Machine-learning estimates, not calculations

Crystal	Theory	Remark	Interfacial work of separation [J/m²]
Ta4N5(001) [I4/m]/Zr2Si(001) [I4/mcm]	ML-estimated r²SCAN+rVV10	-	3.98
Pm-3m Fe4N(110) on Pnma Ru2Si(010)	ML-estimated r²SCAN+rVV10	-	4.56
Pm-3m RuAl(100) on P42/mnm V8N(110)	ML-estimated r²SCAN+rVV10	-	7.16
Ho2O2Se(01-11) [P-3m1]/HfSe2(0001) [P-3m1]	ML-estimated r²SCAN+rVV10	-	0.33
NbAs(001) [I41md]/LiZnP(110) [F-43m]	ML-estimated r²SCAN+rVV10	this method failed a lab check: work of separation	2.67
YPd3(111) [Pm-3m]/MoN(11-20) [P63mc]	ML-estimated r²SCAN+rVV10	-	3.48
ScSe(100) [Fm-3m]/LaTaO4(001) [P21/c]	ML-estimated r²SCAN+rVV10	this method failed a lab check: work of separation	0.94
Imm2 Cu2SnTe3(010) on Fm-3m K2S(111)	ML-estimated r²SCAN+rVV10	this method failed a lab check: work of separation	0.33
NbAu2(10-10) [P6/mmm]/HoMg(100) [Pm-3m]	ML-estimated r²SCAN+rVV10	-	3.75
Ibam Ti6Ge5(011) on I4/mcm Ta2Ni(101)	ML-estimated r²SCAN+rVV10	-	4.08
Mn2Au(110) [I4/mmm]/YGe(010) [Cmcm]	ML-estimated r²SCAN+rVV10	-	2.3
LaMg(110) [Pm-3m]/ZrO2(110) [P21/c]	ML-estimated r²SCAN+rVV10	this method failed a lab check: work of separation	1.53
Ta(110) on W5Si3(101) (W5Si3 type)	ML-estimated r²SCAN+rVV10	this method has passed no lab check, and failed one on pairs that react	4.75
Ru(0001) on LaB6(111) (calcium hexaboride structure)	ML-estimated r²SCAN+rVV10	this method has passed no lab check, and failed one on pairs that react	3.16
FeSe2(101) [Pnnm]/KZnF3(100) [Pm-3m]	ML-estimated r²SCAN+rVV10	-	0.59
Pm-3n Mo3Si(100) on Fm-3m Pd(100)	ML-estimated r²SCAN+rVV10	-	4.86
PdCoO2(0001) [R-3m]/Ag3AsS4(010) [Pmn21]	ML-estimated r²SCAN+rVV10	this method failed a lab check: work of separation	2.55
LaSF(001) [P4/nmm]/PbI2(0001) [P63mc]	ML-estimated r²SCAN+rVV10	-	0.24
Ce(001) on SrMoO3(110) (cubic perovskite type)	ML-estimated r²SCAN+rVV10	this method has passed no lab check, and failed one on pairs that react	2.89
SrY2O4(100) [Pnma]/InVO4(010) [Cmcm]	ML-estimated r²SCAN+rVV10	-	0.76
Fm-3m Cu(110) on Immm V3B4(112)	ML-estimated r²SCAN+rVV10	-	3.59
Co(0001) [P63/mmc]/V3Ge(110) [Pm-3n]	ML-estimated r²SCAN+rVV10	-	4.69
WB2(0001) [P63/mmc]/Zr2Si(101) [I4/mcm]	ML-estimated r²SCAN+rVV10	-	4.21
I41/amd Mo2N(100) on R-3 BiI3(01-12)	ML-estimated r²SCAN+rVV10	this method failed a lab check: work of separation	1.28